Ge₂ON₂(100) [Cmc2₁]/RbHoSe₂(112̄0) [R3̄m] heterostructure, fit 2
functional: ML-r2SCAN+rVV10 with HSE06 band edges
remark: 4f levels left out
valence-band offset (film minus the substrate): -1.98 eV

ZnTe(110) [F4̄3m]/AlInP₂(100) [P4̄m2] [zincblende (110)] heterostructure
functional: ML-r2SCAN+rVV10 with HSE06 band edges
valence-band offset (film minus the substrate): 0.36 eV

MgNb₂O₆(100) [Pbcn]/AlInN₂(100) [Pmc2₁] [wurtzite (11-20)] heterostructure
functional: ML-r2SCAN+rVV10 with HSE06 band edges
valence-band offset (film minus the substrate): -2.63 eV

PrScO₃(100) [Pnma]/Si(110) [Fd3̄m] heterostructure
functional: ML-r2SCAN+rVV10 with HSE06 band edges
remark: 4f levels left out
valence-band offset (film minus the substrate): -3.62 eV

Nb₂O₅(001) [C2/c]/V₂O₅(001) [P2₁/m] heterostructure
functional: ML-r2SCAN+rVV10 with HSE06 band edges
valence-band offset (film minus the substrate): 1.23 eV

P-3m1 CaMg2Sb2(0001) on P-3m1 CaMg2As2(10-11)
functional: ML-r2SCAN+rVV10 with HSE06 band edges
valence-band offset (film minus the substrate): 0.53 eV

BaCl₂(001) [Pnma]/SrMg₂N₂(101̄1) [P3̄m1] heterostructure, fit 3
functional: ML-r2SCAN+rVV10 with HSE06 band edges
valence-band offset (film minus the substrate): -3.57 eV

Sb₂Te₂Se(0001) [R3̄m]/Bi₂Se₃(0001) [R3̄m] heterostructure, fit 2
functional: ML-r2SCAN+rVV10 with HSE06 band edges
valence-band offset (film minus the substrate): 0.93 eV

C2/c Nb2O5(001) on P42/m PdS(101)
functional: ML-r2SCAN+rVV10 with HSE06 band edges
valence-band offset (film minus the substrate): -2.50 eV

CaZnF₄(112) [I4₁/a]/La₂Hf₂O₇(110) [Fd3̄m] heterostructure
functional: ML-r2SCAN+rVV10 with HSE06 band edges
valence-band offset (film minus the substrate): -2.68 eV

FeAs₂(101) [Pnnm]/PbCl₂(101) [Pnma] heterostructure
functional: ML-r2SCAN+rVV10 with HSE06 band edges
valence-band offset (film minus the substrate): 2.54 eV

Fm-3m Li2S(110) on P-3m1 ZrS2(0001)
functional: ML-r2SCAN+rVV10 with HSE06 band edges
valence-band offset (film minus the substrate): 0.63 eV

AgAlTe₂(101) [I4̄2d]/Bi₂MgO₆(110) [P4₂/mnm] heterostructure
functional: ML-r2SCAN+rVV10 with HSE06 band edges
valence-band offset (film minus the substrate): 1.59 eV

GaPO₄(0001) [P3₁21]/SrCaSi(100) [Pnma] heterostructure
functional: ML-r2SCAN+rVV10 with HSE06 band edges
valence-band offset (film minus the substrate): -4.70 eV

Bi₂OS₂(001) [P4/nmm]/RbHoSe₂(101̄4) [R3̄m] heterostructure
functional: ML-r2SCAN+rVV10 with HSE06 band edges
remark: 4f levels left out
valence-band offset (film minus the substrate): -0.25 eV

ZrO₂(100) [P4₂/nmc]/HfZrO₄(001) [P1̄] [baddeleyite (001)] heterostructure
functional: ML-r2SCAN+rVV10 with HSE06 band edges
valence-band offset (film minus the substrate): -0.08 eV